Task: estimate the ML-r²SCAN result for intermetallic CaFeIrRh2 in I-4m2, No. 119.
Answer: d ln M/d ln V 0.59